Machine-learning estimates, not calculations

Pm-3m CuAu3(110) on Fm-3m NaCl(110) was studied in estimated r2SCAN+rVV10 (remark: this method failed a lab check: work of separation), where its interface separation energy equals 0.71 J/m2.

a hexagonal Hf5Ge3(0001)/hexagonal AlTi4N3(0001) stack was studied in estimated r2SCAN+rVV10, where its interface separation energy equals 4.16 J/m2.

Fd-3m LaPt2(111) on Pm-3m ScPd3(100) was studied in estimated r2SCAN+rVV10, where its interface separation energy equals 3.14 J/m2.

Within estimated r2SCAN+rVV10, F-43m GaN(110) on Cmcm TlI(010) is found to have an interface separation energy of 0.61 J/m2.

Within estimated r2SCAN+rVV10, a cubic YbIn(110)/cubic TbNiSb(110) stack (remark: this method failed a lab check: work of separation) is found to have an interface separation energy of 1.83 J/m2.

Fm-3m TaC(100) on P42/mnm MgH2(101) was studied in estimated r2SCAN+rVV10 (remark: this method failed a lab check: work of separation), where its interface separation energy equals 1.71 J/m2.

a cubic ZrB12(111)/orthorhombic Cr3C(010) stack was studied in estimated r2SCAN+rVV10, where its interface separation energy equals 6.87 J/m2.

an orthorhombic AuSn4(010)/tetragonal LaOCl(001) stack was studied in estimated r2SCAN+rVV10 (remark: this method failed a lab check: work of separation), where its interface separation energy equals 0.25 J/m2.